{"formula": "copper vanadium oxide Cu₃VO₅", "sg": "No. 13", "xc": "ML-r2SCAN+U", "remark": "without LO-TO splitting", "top optical phonon [cm⁻¹]": 785}
{"formula": "Sb2O2F3", "sg": "R3m", "xc": "ML-r2SCAN+U", "hole mass [m_e]": 3.8}
{"formula": "amorphous Al₂O₃-HfO₂-ZrO₂ (33.3 mol% Al₂O₃ and 30.7 mol% ZrO₂, balance HfO₂)", "xc": "ML-r2SCAN+rVV10", "remark": "a learned potential made the glass", "Young's modulus [GPa]": 149}
{"formula": "interface of In₀.₁₈₇₅Al₀.₅₆₂₅Ga₀.₂₅As with In₀.₆₂₅Al₀.₃₇₅As₀.₈₇₅P₀.₁₂₅, coherently strained to (001)-oriented InP", "xc": "ML-HSE06 + SOC", "remark": "this method failed a lab check", "electron barrier from the first layer into the second [eV]": -0.27}
{"formula": "intermetallic Sr₂InSn₆", "sg": "No. 71", "xc": "ML-r²SCAN", "predicted band gap [eV]": 0.00}
{"formula": "amorphous Ta₂O₅/Y₂O₃-doped SiO₂ (10.9 mol% Ta₂O₅ and 4 mol% Y₂O₃)", "xc": "an ML model of a learned potential", "density [g/cm³]": 3.31}
{"formula": "TeSe₂O₉", "sg": "No. 146", "xc": "ML-r2SCAN+rVV10", "mean electron mass [electron masses]": 0.63}
{"formula": "nickel manganese aluminum oxide NiMnAl₂O₆", "sg": "No. 2", "case": "(001) surface plane, from the bulk band edges", "xc": "ML-r²SCAN", "ionization potential [eV]": 6.34}
{"formula": "Bi₆Mo₂TeO₁₈", "sg": "No. 1", "xc": "ML-r²SCAN", "predicted band gap [eV]": 2.27}
{"formula": "1L TiS₃ in contact with Os(0001)", "xc": "ML-r2SCAN+rVV10", "unrelaxed work of separation [J/m²]": 2.99}
{"formula": "titanium vanadium cobalt nitride Ti₆VCoN₆", "sg": "No. 8", "xc": "ML-GGA-PBEsol", "bulk modulus [GPa]": 269}
{"formula": "β-Ga₂O₃(001) with a GdB₆ overlayer", "xc": "ML-r2SCAN with HSE06 band edges", "remark": "this method failed a lab check; 4f levels left out", "electron barrier [eV]": -0.08}
{"formula": "Hf₄B₃O", "sg": "No. 166", "case": "(011̄8) surface plane", "xc": "ML-RPBE", "adsorption energy of H by RPBE [eV]": -0.94}
{"formula": "ZnInGeN₃", "sg": "No. 33", "case": "(100) surface plane", "xc": "ML-r²SCAN", "surface energy [J/m²]": 1.65}
{"formula": "sodium calcium plutonium oxide Na₃Ca₂PuO₆", "sg": "No. 12", "xc": "ML-r2SCAN+U", "predicted band gap [eV]": 1.99}
{"formula": "vanadium chromium boride VCr₂B₆", "sg": "No. 191", "xc": "ML-r²SCAN", "plasma frequency [eV]": 3.48}
{"formula": "gadolinium iridium oxide Gd₂IrO₆", "sg": "No. 13", "case": "Ir and Gd on each other's sites, charge: 0", "xc": "ML-r²SCAN", "energy to exchange two nearby atoms [eV]": 3.22}
{"formula": "Fm-3m Al(110) on Pbca PdSe2(001)", "xc": "ML-r2SCAN+rVV10", "remark": "this method failed a lab check", "work of separation [J/m²]": 0.98}
{"formula": "intermetallic Zr₆CoRh", "sg": "No. 139", "xc": "ML-r²SCAN", "energy of formation [eV per atom]": -0.25}
{"formula": "barium calcium oxide Ba₂CaO₃", "sg": "No. 164", "case": "Se interstitial (Seᵢ)", "xc": "an ML model of the study of a defect (r2SCAN, against HSE06's band edges)", "remark": "further charges may be stable", "defect's formation energy in mid-gap, under the growth that favours it [eV]": 3.29}
{"formula": "hexagonal PdTe(0001) on cubic V₃Ge(100)", "xc": "ML-r2SCAN+rVV10", "remark": "this method failed a lab check", "work of separation [J/m²]": 3.02}
{"formula": "interface of KₓAg₁₋ₓNbO₃ (x = 0.5) with PbTiO₃, coherently strained to (001)-oriented SrTiO₃", "xc": "an ML model of a dielectric-dependent hybrid + SOC", "remark": "this method failed a lab check", "hole barrier from the first layer into the second [eV]": -0.63}
{"formula": "Li₃WO₃F₃", "sg": "No. 146", "xc": "ML-r²SCAN", "static permittivity": 8.7}
{"formula": "amorphous MgO-Y₂O₃-SiO₂ (13.6 mol% Y₂O₃ and 13.6 mol% SiO₂, balance MgO)", "xc": "ML-r²SCAN", "remark": "a learned potential made the glass", "formation energy [eV/atom]": -3.09}